Neural-network predictions for materials that may not exist.

triclinic Hg4GeSe6 (#1) / ML-r²SCAN+rVV10 / effective mass of electrons 0.088 mₑ
ScPd on ZnTe(001) / ML-r²SCAN / interfacial energy σ 0.07 J/m2
P63/mmc Mg(10-10) on Pm-3m KMgH3(100) / ML-r²SCAN+rVV10 (remark: this method failed a lab check) / work per unit area to separate the interface into two free surfaces 0.51 J/m2
Y4In2Co2Mo3O17 (Ama2) / ML-r²SCAN+U / formation enthalpy -2.57 eV/atom